Machine-learning estimates, not calculations

ML-estimated r2SCAN+rVV10 gives a Hf$_{3}$Ge$_{2}$(110)/Al(111) junction a work of separation of 2.91 J/m².

ML-estimated r2SCAN+rVV10 gives a Ni$_{3}$Si(100)/CrB$_{4}$(100) junction a work of separation of 5.62 J/m².

ML-estimated r2SCAN+rVV10 predicts that Pm-3m SrMg(111) on R-3m Ba3V2O8(0001) (remark: this method failed a lab check: work of separation) has a work of separation of 1.27 J/m².

ML-estimated r2SCAN+rVV10 gives a BaAg$_{2}$(011)/TaN(11$\bar{2}$0) [P$\bar{6}$m2] junction a work of separation of 1.68 J/m².

ML-estimated r2SCAN+rVV10 gives a Ti$_{2}$AlC(0001)/LaMg$_{3}$(110) junction a work of separation of 2.73 J/m².

ML-estimated r2SCAN+rVV10 predicts that a hexagonal YSi$_{2}$(11$\bar{2}$0)/GaAs(111)B junction (remark: this method failed a lab check: work of separation) has a work of separation of 1.44 J/m².

ML-estimated r2SCAN+rVV10 predicts that a Co$_{2}$MnSi(111)/Ag$_{2}$BaGeS$_{4}$(100) junction (remark: this method failed a lab check: work of separation) has a work of separation of 2.1 J/m².

ML-estimated r2SCAN+rVV10 gives a TiRe(100)/SrMg(100) junction a work of separation of 3.18 J/m².

ML-estimated r2SCAN+rVV10 predicts that Pnnm InS(100) on P4/nmm BiOBr(001) has a work of separation of 0.19 J/m².

ML-estimated r2SCAN+rVV10 gives a Ti$_{2}$GaC(0001)/Rb$_{2}$S(110) junction (remark: this method failed a lab check: work of separation) a work of separation of 1.24 J/m².

ML-estimated r2SCAN+rVV10 gives Pm-3m TmMg(100) on C2/m CoGe(001) a work of separation of 3.93 J/m².

ML-estimated r2SCAN+rVV10 gives Pm-3m ErMg(110) on Fm-3m TaC(100) a work of separation of 2.71 J/m².